Surrogate-model predictions

Formula; Functional; Remark; Work of separation [J/m²]
NbAs(101) on SrMg2N2(0001); ML-predicted r2SCAN+rVV10; this method failed a lab check: work of separation; 1.5
Pn-3m SiC2N4(111) on P63/mmc Na3P(0001); ML-predicted r2SCAN+rVV10; -; 1.2
scheelite-structured CaMoO4(001) covered by AgMg(110); ML-predicted r2SCAN+rVV10; this method failed a lab check: a work of adhesion's change between two substrates; 0.7
Mn2Au(001) on Ta5Ge3(110); ML-predicted r2SCAN+rVV10; -; 3.7
PbTe(110) on ScAuSn(110); ML-predicted r2SCAN+rVV10; -; 1.6
BaO(100) on WSe2(0001); ML-predicted r2SCAN+rVV10; -; 0.4
MgTiO3(0001) on Al5C3N(0001); ML-predicted r2SCAN+rVV10; -; 0.9
CaAg(001) on IrGe4(10-11); ML-predicted r2SCAN+rVV10; -; 1.9
PdHg(110) on Cu3Al(001); ML-predicted r2SCAN+rVV10; -; 2.3
WC(11-20) on ZnGa2O4(111); ML-predicted r2SCAN+rVV10; this method failed a lab check: work of separation; 3.3
HfB2(0001) on AlTi4N3(0001); ML-predicted r2SCAN+rVV10; -; 8.8
ZrTe(10-11) on GaSb(110); ML-predicted r2SCAN+rVV10; this method failed a lab check: work of separation; 1.6
Pm-3m HfRu(100) on I4/mcm Co2B(211); ML-predicted r2SCAN+rVV10; -; 5.2
hexagonal NbN(10-10) on NdHg(110); ML-predicted r2SCAN+rVV10; -; 2.2
P42/mnm IrO2(110) on Pna21 ZnCl2(110); ML-predicted r2SCAN+rVV10; this method failed a lab check: work of separation; 1.1
TaRu(101) on V(100); ML-predicted r2SCAN+rVV10; -; 4.5
LaNbO4(22-1) on TlErS2(0001); ML-predicted r2SCAN+rVV10; -; 0.3
FeAs2(001) on 4H SiC(0001)B; ML-predicted r2SCAN+rVV10; -; 3
Cu2SnS3(010) on SrCN2(01-12); ML-predicted r2SCAN+rVV10; -; 1
HfH2(101) on PdCoO2(01-15); ML-predicted r2SCAN+rVV10; -; 3.3
Ti5Si3(10-10) on Nb(110); ML-predicted r2SCAN+rVV10; -; 4.2
HfTe3(001) on Nb3Au(100); ML-predicted r2SCAN+rVV10; -; 2
Ce(111) on ZrSiO4(100) (zircon structure); ML-predicted r2SCAN+rVV10; this method failed a lab check: a work of adhesion's change between two substrates; 1.6
Sr(001) on Co-ended CoSi(111) (FeSi structure); ML-predicted r2SCAN+rVV10; this method has passed no lab check, and failed one on pairs that react; 2
P63/mcm Ta5N6(0001) on Fm-3m Na2Te(111); ML-predicted r2SCAN+rVV10; this method failed a lab check: work of separation; 1.7
Pd13Te3(100) on Ca4Sb2O(001); ML-predicted r2SCAN+rVV10; this method failed a lab check: work of separation; 1.9
Pa(101) on HfC(100); ML-predicted r2SCAN+rVV10; -; 3.4
Pd7Se4(010) on SrMg2N2(10-11); ML-predicted r2SCAN+rVV10; this method failed a lab check: work of separation; 1.4
Pnma Pt3Ge2(001) on R-3m KLaS2(0001); ML-predicted r2SCAN+rVV10; this method failed a lab check: work of separation; 0.6
NbGe2(10-10) on LiZnP(110); ML-predicted r2SCAN+rVV10; this method failed a lab check: work of separation; 1.5
TiSi(001) on SrSn2As2(0001); ML-predicted r2SCAN+rVV10; -; 1.1
ScSb(100) on Sr2Sn(001); ML-predicted r2SCAN+rVV10; this method failed a lab check: work of separation; 0.9